Properties predicted by machine learning for possibly hypothetical materials (not first-principles results).

- Mg2MnVO4 in P2/m: ML-r2SCAN+U electron band mass 0.39 m0
- BBi₄K₂LiP₂Rb₁₂ in #2: ML-r2SCAN+rVV10 electron band mass 0.194 m0